At the ML-r²SCAN level, CaCo₃Si₇ [F4̄3m, no. 216] shows a volume-normalized absorption cross section of a small nanosphere in water (700–1350 nm) of 3.37 μm²/μm³.